Estimates for ideal, clean interfaces

1. SrAg₅(0001) [P6/mmm] on a Ge₂Sb₂Te₅(0001) [P-3m1] substrate: ML-r²SCAN+rVV10 (remark: this method failed a lab check: work of separation) ideal work of separation 1 J m-2
2. Pt₃Ge₂(100) [Pnma] on an YMg(110) [Pm-3m] substrate: ML-r²SCAN+rVV10 ideal work of separation 3.6 J m-2
3. KAuO₂(001) [Pmmm] on a Sr₂ZnN₂(001) [I4/mmm] substrate: ML-r²SCAN+rVV10 ideal work of separation 0.2 J m-2
4. FePd(001) [P4/mmm] on a Nb₃Pt(100) [Pm-3n] substrate: ML-r²SCAN+rVV10 ideal work of separation 4.9 J m-2
5. Si-ended Mo₅Si₃(110)–Mg(0001) interface: ML-r²SCAN+rVV10 (remark: this method has passed no lab check, and failed one on pairs that react) ideal work of separation 1.8 J m-2
6. Cmce CoGe2(201) on P21/c Bi2O3(10-1): ML-r²SCAN+rVV10 (remark: this method failed a lab check: work of separation) ideal work of separation 0.5 J m-2
7. ScS(100) [Fm-3m] on a Zr₃Te(100) [I-4] substrate: ML-r²SCAN+rVV10 ideal work of separation 1.5 J m-2
8. SrRuO₃(010) [Pnma] on a LaN(100) [Fm-3m] substrate: ML-r²SCAN+rVV10 (remark: this method failed a lab check: work of separation) ideal work of separation 4.5 J m-2
9. SrH₂(001) [Pnma] on a Ca₂SnO₄(010) [Pbam] substrate: ML-r²SCAN+rVV10 ideal work of separation 1.3 J m-2
10. TiN(100) [Fm-3m] on an AlInP₂(100) [P-4m2] [zincblende (110)] substrate: ML-r²SCAN+rVV10 (remark: this method failed a lab check: work of separation) ideal work of separation 0.9 J m-2
11. Y-ended YB₂(0001)–CuAu(101) interface: ML-r²SCAN+rVV10 (remark: this method has passed no lab check, and failed one on pairs that react) ideal work of separation 3 J m-2
12. Pn-3m Cu2O(111) on P63/mmc Sc2O2S(0001): ML-r²SCAN+rVV10 ideal work of separation 1.2 J m-2
13. V₃Sn(110) [Pm-3n] on a V(110) [Im-3m] substrate: ML-r²SCAN+rVV10 ideal work of separation 5.2 J m-2
14. YSi₂(001) [I4₁/amd] on a Li(110) [Im-3m] substrate: ML-r²SCAN+rVV10 ideal work of separation 2.1 J m-2
15. PrMg(100) [Pm-3m] on a Zn(0001) [P6₃/mmc] substrate: ML-r²SCAN+rVV10 ideal work of separation 2.1 J m-2
16. P63/mmc V2AlC(0001) on P-3c1 Mg4Ta2O9(0001): ML-r²SCAN+rVV10 (remark: this method failed a lab check: work of separation) ideal work of separation 2.7 J m-2
17. V₃Si(100) [Pm-3n] on a Mg(10-10) [P6₃/mmc] substrate: ML-r²SCAN+rVV10 ideal work of separation 2.2 J m-2
18. R-3m RbLuSe2(10-14) on Fd-3m C(111): ML-r²SCAN+rVV10 ideal work of separation 1.1 J m-2
19. TiN(001)–Li(110) interface: ML-r²SCAN+rVV10 (remark: this method has passed no lab check, and failed one on pairs that react) ideal work of separation 1.5 J m-2
20. TaGe₂(10-11) [P6₂22] on a Rh(110) [Fm-3m] substrate: ML-r²SCAN+rVV10 ideal work of separation 4.7 J m-2
21. TaGe₂(0001) [P6₂22] on an InF₃(0001) [R-3c] substrate: ML-r²SCAN+rVV10 (remark: this method failed a lab check: work of separation) ideal work of separation 1.2 J m-2
22. P-3m1 Sb2Te(0001) on Im-3m Ta(110): ML-r²SCAN+rVV10 ideal work of separation 2.5 J m-2
23. MoS₂(0001) [P6₃/mmc] on an Ag₃PS₄(100) [Pmn2₁] substrate: ML-r²SCAN+rVV10 ideal work of separation 0.3 J m-2
24. Tl(0001) on TiO2(101) (rutile structure): ML-r²SCAN+rVV10 (remark: this method failed a lab check: a work of adhesion's change between two substrates) ideal work of separation 0.6 J m-2